Estimated by a model fitted to DFT

| Formula | Theory | Remark | Result |
|---|---|---|---|
| V3B4(001) (Immm)/RuO2(100) (P42/mnm) | ML-estimated r2SCAN+rVV10 | - | work of separation per unit area 5.09 J m-2 |
| P-31c Ti3O(0001) on Fm-3m ScS(100) | ML-estimated r2SCAN+rVV10 | - | work of separation per unit area 2.35 J m-2 |
| Fm-3m Pt(111) on Pm-3m BaSnO3(110) | ML-estimated r2SCAN+rVV10 | this method failed a lab check: work of separation | work of separation per unit area 1.59 J m-2 |
| Rh(111) bonded to PbWO4(001) | ML-estimated r2SCAN+rVV10 | this method failed a lab check: a work of adhesion's change between two substrates | interface separation energy 0.99 J m-2 |
| SiS2(010) (Ibam)/ZrO2(001) (P42/nmc) | ML-estimated r2SCAN+rVV10 | - | work of separation per unit area 0.23 J m-2 |
| FeRh(100) (Pm-3m)/Ti(10-11) (P63/mmc) | ML-estimated r2SCAN+rVV10 | - | work of separation per unit area 4.56 J m-2 |
| GaSe(0001) (P-6m2)/TlInS2(0001) (P63/mmc) | ML-estimated r2SCAN+rVV10 | - | work of separation per unit area 0.21 J m-2 |
| Cr2AlC(0001) (P63/mmc)/Cr(100) (Im-3m) | ML-estimated r2SCAN+rVV10 | - | work of separation per unit area 4.26 J m-2 |
| HfIr3(100) (Pm-3m)/BiInO3(100) (Pna21) | ML-estimated r2SCAN+rVV10 | this method failed a lab check: work of separation | work of separation per unit area 2.68 J m-2 |
| R-3c Ni3C(10-14) on I4/mcm Zr2Ni(110) | ML-estimated r2SCAN+rVV10 | - | work of separation per unit area 5.13 J m-2 |
| F-43m GaAs(100) on Immm K2PtS2(001) | ML-estimated r2SCAN+rVV10 | - | work of separation per unit area 0.34 J m-2 |
| Fd-3m LaMg2(110) on Pm-3m YAg(110) | ML-estimated r2SCAN+rVV10 | - | work of separation per unit area 1.94 J m-2 |
| R-3m Pt3Te4(0001) on F-43m SiC(111)B | ML-estimated r2SCAN+rVV10 | this method failed a lab check: work of separation | work of separation per unit area 0.83 J m-2 |
| RhSi(110) (P213)/ThRh3(110) (Pm-3m) | ML-estimated r2SCAN+rVV10 | - | work of separation per unit area 4.21 J m-2 |
| F-43m GaP(100) on I4/mmm Ba2PbO4(001) | ML-estimated r2SCAN+rVV10 | - | work of separation per unit area 1.08 J m-2 |
| Nb3B2(110) (P4/mbm)/Ni3P(101) (I-4) | ML-estimated r2SCAN+rVV10 | - | work of separation per unit area 4.51 J m-2 |